Machine-learning estimates, not calculations

V3Si(111)/Sn(100) stack / ML-predicted r2SCAN+rVV10 / work of interfacial separation: 2.94 J m-2
NiGe(001)/rhombohedral InSe(0001) stack / ML-predicted r2SCAN+rVV10 (remark: this method failed a lab check: work of separation) / work of interfacial separation: 0.37 J m-2
NbSi2(10-10)/Ni(100) stack / ML-predicted r2SCAN+rVV10 / work of interfacial separation: 4.5 J m-2
TiGa3(001)/Mg2Ge(110) stack / ML-predicted r2SCAN+rVV10 (remark: this method failed a lab check: work of separation) / work of interfacial separation: 1.71 J m-2